Estimates for ideal, clean interfaces

According to surrogate r2SCAN+rVV10, the Gd₂BiO₂(001)/CrB₄(101) interface has a work of separation of 2.84 J m⁻².

According to surrogate r2SCAN+rVV10, the PtSn₂(110)/RbLaO₂(101̄4) interface (remark: this method failed a lab check: work of separation) has a work of separation of 0.68 J m⁻².